Output of a DFT surrogate for real and hypothetical materials (not first-principles results).

GaAs1−xSbx (x = 0.125)/InxGa1−xAs (x = 0.3125) heterojunction, (001) orientation, at the in-plane lattice constant of Si0.40625Ge0.59375; ML-HSE06 with spin–orbit coupling (remark: this method failed a lab check); Ec(In0.3125Ga0.6875As) - Ec(GaAs0.875Sb0.125) -0.27 eV
hexagonal N3 Ta1 Zr2 in No. 194, (20-23) slab; ML-DFT (r2SCAN); E_surf 2.34 J/m²
film of monoclinic HfS3 (001) on cubic Cu (100), fit 4; ML-r2SCAN+rVV10 (remark: this method failed a lab check); interfacial work of separation 1.50 J/m²
β-(AlxGa1−x)2O3 (x = 0.75)/β-AlxIn1−xGaO3 (x = 0.75) heterojunction, (−201) orientation, at the in-plane lattice constant of β-Al0.5Ga1.5O3; an ML model of a dielectric-dependent hybrid with spin–orbit coupling (remark: this method failed a lab check); Ev(β-Al1.5Ga0.5O3) - Ev(β-Al0.75In0.25GaO3) -0.47 eV